Machine-learning estimates, not calculations

Formula & Theory & Remark & Work per unit area to separate the interface into two free surfaces [J/m²] \\
\hline
CaWO4(112) [I41/a] deposited on NdCuS2(001) [P21/c] & ML-predicted r2SCAN+rVV10 & - & 1.12 \\
LaSeF(10-10) [P63/mmc] deposited on CaSe(100) [Fm-3m] & ML-predicted r2SCAN+rVV10 & - & 0.68 \\
Fm-3m PrH2(111) on P42/mnm Ti2N(110) & ML-predicted r2SCAN+rVV10 & - & 2.11 \\
Pnma PtSi(011) on P4/n SrBr2(100) & ML-predicted r2SCAN+rVV10 & this method failed a lab check: work of separation & 0.64 \\
C2/m Nb6C5(021) on P63/mmc MnSb(10-11) & ML-predicted r2SCAN+rVV10 & - & 2.58 \\
Pnnm CuSe2(001) on Immm Ti3B4(001) & ML-predicted r2SCAN+rVV10 & - & 3.32 \\
F-43m GaP(100) on Pna21 BiInO3(100) & ML-predicted r2SCAN+rVV10 & - & 1.03 \\
ScAlN2(010) [Pmc21] [wurtzite (10-10)] deposited on FeP2(010) [Pnnm] & ML-predicted r2SCAN+rVV10 & - & 2.38 \\
V3Ge(100) [Pm-3n] deposited on PdSi(101) [Pnma] & ML-predicted r2SCAN+rVV10 & - & 3.44 \\
Y5Ge3(10-10) [P63/mcm] deposited on ZnSe2(110) [Pa-3] & ML-predicted r2SCAN+rVV10 & this method failed a lab check: work of separation & 3.42 \\
FePt(101) [P4/mmm] deposited on Pt(110) [Fm-3m] & ML-predicted r2SCAN+rVV10 & - & 3.75 \\
FeAl6(001) [Cmcm] deposited on GeTe(111) [Fm-3m] & ML-predicted r2SCAN+rVV10 & this method failed a lab check: work of separation & 1.43 \\
YSi(010) [Cmcm] deposited on ThRh3(111) [Pm-3m] & ML-predicted r2SCAN+rVV10 & - & 2.77 \\
MgB2(10-10) [P6/mmm] deposited on Ta2C(01-11) [P-3m1] & ML-predicted r2SCAN+rVV10 & - & 5.3 \\
Cr3Si(110) [Pm-3n] deposited on ScPdSb(110) [F-43m] & ML-predicted r2SCAN+rVV10 & this method failed a lab check: work of separation & 3.28 \\
YPt2(111) [Fd-3m] deposited on Nb(100) [Im-3m] & ML-predicted r2SCAN+rVV10 & - & 4.1 \\